Provenance: each value below was estimated by a machine-learned model emulating the named method, and none was calculated or measured. Some random noise has been added.

The ML-estimated r2SCAN prediction for the best-site segregation energy of the ZrSi2/SiGe(110) interface with the N interstitial (remark: an idealized interface) is -2.6 eV.
Using ML-estimated HSE06, we find that the defect-pair binding energy for the first-neighbour pair formed by the Li_i defect and Fe at an interstitial site in β-Si3N4 (remark: all defects neutral) is 1.1 eV.
The short answer is that the ML-estimated HSE06 overall binding energy for a monovacancy with one S and one Se substituted in its first shell in Si (remark: all defects neutral) is 5.82 eV.
With exchange and correlation described by ML-estimated r2SCAN+rVV10, the relaxed interfacial work of separation for TiN(001) bonded to MoB(112) (α-MoB structure) with a sheet density of 9.1e14 N atoms per cm² in between (remark: this method has passed no lab check, and failed one on pairs that react) is 2.1 J/m².
ML-estimated HSE06 predicts the pair stabilization energy (energy saved by combining two neutral defects into a neutral complex) for the first-neighbour pair formed by C at a site normally held by Sb and a single Cl interstitial in zinc-blende GaSb to be 1.0 eV.
Here the neutral-state binding energy for the nearest-neighbour configuration of one Ru atom in an interstitial position and the Ag interstitial in Si is given by ML-estimated HSE06 as about 0.5 eV.
Method: ML-estimated r2SCAN; property: relaxed interfacial work of separation; structure: Co(0001) bonded to TaN-ended Ta2N(-12-11) (ε-Fe2N structure) with H at 2/3 monolayer coverage in between (remark: not checked against measurements); value: 3.14 J/m².
Based on ML-estimated HSE06, the binding energy (energy released when two neutral defects form a neutral pair) for a pair of adjacent defects in SiGe comprising one H atom in place of a host Ge atom and a single Y atom replacing Si is estimated at 3.1 eV.
In this work, the bulk-to-interface segregation energy for one Ti atom in an interstitial position placed at the Ir2Si (Co2Si type)-on-SiGe(001) interface (remark: an idealized interface) at the ML-estimated r2SCAN level is -2.89 eV.
The ML-estimated HSE06 functional places the neutral-pair binding energy for the Na-on-In substitution directly beside an extra O atom between lattice sites in bixbyite In2O3 at 1.35 eV.
Result for an overlayer of TiN(001) on VB(111) (CrB structure) with P at an areal density of 7.6 nm^-2 at the buried interface (remark: this method has passed no lab check, and failed one on pairs that react), ML-estimated r2SCAN+rVV10 level, work of separation: about 0.9 J/m2.
ML-estimated r2SCAN+rVV10 puts the work of separation (relaxed separated slabs minus the joined interface, per unit area, with the impurity on its preferred side) for an overlayer of Bi(0001) on C49-type HfSi2(111) with 7.9e14 atoms/cm² of C at the buried interface (remark: this method has passed no lab check, and failed one on pairs that react) at 0.7 J/m².
For reference, the ML-estimated HSE06 neutral complex binding energy for the nearest-neighbour configuration of an extra Ag atom between lattice sites and O occupying one Ge site in SiGe (F-43m) is 1.93 eV.
The ML-estimated r2SCAN+rVV10 value of the work of separation (relaxed, with the impurity staying on whichever surface gives the lower energy) for the CuPd(110)/Sr-ended SrVO3(001) (cubic perovskite structure) stack with C at an areal density of 11.0 nm^-2 between the layers (remark: this method has passed no lab check, and failed one on pairs that react) is about 1.5 J/m².
Using ML-estimated HSE06, we find that the pairwise binding energy for a single Ni atom replacing La as a nearest neighbour of a vacancy on the Al sublattice in LaAlO3 (remark: all defects neutral) is -0.46 eV.
Within ML-estimated HSE06, the pair stabilization energy (energy saved by combining two neutral defects into a neutral complex) for the nearest-neighbour configuration of La on the Cu sublattice and one Nb atom in place of a host Cu atom in Cu2O comes to 1.27 eV.
If ML-estimated HSE06 is used for Pt at an interstitial site adjacent to an interstitial Zn atom in zinc-blende CdTe, the resulting binding energy (energy released when two neutral defects form a neutral pair) is 0.99 eV.
